These calculated values have been blurred a little, so none is exact

Task: estimate the approximate HSE06 result for B occupying one C site with a single Sc atom replacing Si as its nearest neighbour in 4H-SiC (remark: B_C–Sc_Si can rearrange into a lower defect).
Answer: 0/-1 charge-state transition energy above the VBM 1.27 eV

Q: What does approximate HSE06 give for the Al_La-V_La pair in A-type La2O3 (remark: the host may rearrange around Al_La–v_La(0); the host may rearrange around Al_La–v_La(-1); Al_La–v_La can rearrange into a lower defect)?
A: The position of the 0/-1 level above the VBM is 1.06 eV.

Q: What does approximate HSE06 give for an O vacancy in α-quartz SiO2 (remark: at or just beyond a band edge in HSE06)?
A: The thermodynamic -1/-2 level above the valence band is 8.16 eV.

Task: estimate the approximate HSE06 result for a Zr_Hf substitution beside Mg at a Hf site in monoclinic HfO2 [P21/c].
Answer: 0/-2 ionization level above the VBM 0.92 eV

Task: estimate the approximate HSE06 result for the Zr_Al-V_N complex in 2H-AlN.
Answer: (0/-1) level measured from the valence band maximum 3.79 eV

Task: estimate the approximate HSE06 result for interstitial Cu with Ca on the Al sublattice as its nearest neighbour in α-Al2O3 (remark: the host may rearrange around Ca_Al–Cu_i(-2)).
Answer: transition level for 0/-2 relative to the VBM 7.71 eV

Q: What does approximate HSE06 give for a Be_Al substitution next to a C atom occupying an As site in zinc-blende AlAs (remark: Be_Al–C_As(0) may not be converged)?
A: The 0/-1 ionization level above the VBM is -0.15 eV.